Formula  Symmetry  Case  Functional  Result
NaAgAl2Se4  Cc  -  ML-r²SCANh  net magnetic moment 0.000 μB/atom
BrO$_3$SeTb  Pnma, #62  -  ML-r²SCAN  vibrational free energy (600 K) -109 meV/atom
InMgPdS$_5$Sc$_2$  P3, #143  -  ML-r²SCAN  elastic constant (C13) 41 GPa
BeBi$_6$O$_{16}$Se$_2$  C2, #5  -  ML-r²SCAN shifted to the HSE06 gap  birefringence at 589 nm 0.078
Sr2Sb2S7  P3m1  -  ML-r²SCAN  longitudinal sound speed 3.72 km/s
I$_3$Rh  C2/m, #12  -  ML-r²SCAN+U+rVV10 shifted to the HSE06 gap  direct absorption at 589 nm 2.2 per μm
Co$_{10}$Fe$_{28}$Hf$_3$Sn$_3$  P4mm, #99  v$_\text{Sn}^{0}$ center, Sn-rich growth conditions  ML-r²SCAN  change of net moment 1.39 μB
Ca$_2$H$_2$O$_4$  R$\bar{3}$m, #166  -  ML-r²SCAN  total infrared intensity 1770 km/mol
Au$_3$La$_4$Pd  Pmm2, #25  -  ML-r²SCAN  unscreened plasma energy of free electrons 4.02 eV
Sr3CaNb2In2N8  Pm  -  ML-r²SCAN  cohesive energy 4.92 eV/atom
Eu$_2$HoNbO$_6$  P2$_1$/c, #14  -  ML-r²SCAN and HSE06  birefringence 0.043
Ir$_4$MgMo$_3$  P4/mmm, #123  -  ML-r²SCAN  interband ε2 (5 eV) 11.1